Surrogate-model predictions

ML-estimated r2SCAN+rVV10 predicts that the hexagonal C(0001)/trigonal GaAsO4(0001) interface (remark: this method failed a lab check: work of separation) has a work of separation of 0.35 J/m².

ML-estimated r2SCAN+rVV10 predicts that the cubic Fe4N(100)/trigonal BaMg2As2(0001) interface (remark: this method failed a lab check: work of separation) has a work of separation of 1.91 J/m².

ML-estimated r2SCAN+rVV10 gives Ta(110)/CaMoO4(001) (scheelite type) (remark: this method failed a lab check: a work of adhesion's change between two substrates) a work of separation of 2.26 J/m².

ML-estimated r2SCAN+rVV10 predicts that the tetragonal CuAlS2(110)/tetragonal LaCuOS(101) interface has a work of separation of 0.85 J/m².

ML-estimated r2SCAN+rVV10 gives I4/m Zr5Te4(100) on F-43m ScNiBi(110) (remark: this method failed a lab check: work of separation) a work of separation of 0.83 J/m².

ML-estimated r2SCAN+rVV10 gives the CsCl-type YbIn(100)/tetragonal TmOI(001) interface (remark: this method failed a lab check: work of separation) a work of separation of 1.15 J/m².

ML-estimated r2SCAN+rVV10 gives R-3m RbHoSe2(10-11) on P-3m1 CaMg2Sb2(0001) a work of separation of 0.47 J/m².

ML-estimated r2SCAN+rVV10 predicts that the L12 NbRh3(100)/tetragonal Zr2Ni(101) interface has a work of separation of 4.81 J/m².

ML-estimated r2SCAN+rVV10 predicts that the tetragonal Mo5Si3(101)/α-SnWO4(010) interface (remark: this method failed a lab check: work of separation) has a work of separation of 1.78 J/m².

ML-estimated r2SCAN+rVV10 predicts that the chalcopyrite CaGeN2(110)/trigonal Pr2O2S(0001) interface has a work of separation of 1.39 J/m².

ML-estimated r2SCAN+rVV10 predicts that the cubic Ir(100)/cubic KBr(110) interface (remark: this method failed a lab check: work of separation) has a work of separation of 0.65 J/m².

ML-estimated r2SCAN+rVV10 predicts that the face-centered cubic Ni(110)/orthorhombic Mo2C(010) interface has a work of separation of 4.25 J/m².

ML-estimated r2SCAN+rVV10 predicts that the cubic HfRu(111)/cubic TiRu(111) interface has a work of separation of 6.74 J/m².

ML-estimated r2SCAN+rVV10 gives Pm-3m LiTl(110) on P63/mmc Na3P(0001) (remark: this method failed a lab check: work of separation) a work of separation of 0.58 J/m².

ML-estimated r2SCAN+rVV10 predicts that the hexagonal LaCu2(0001)/hexagonal Zr3Al3C5(0001) interface has a work of separation of 2.73 J/m².

ML-estimated r2SCAN+rVV10 predicts that the cubic LaH2(111)/hexagonal AuSn(0001) interface has a work of separation of 2.06 J/m².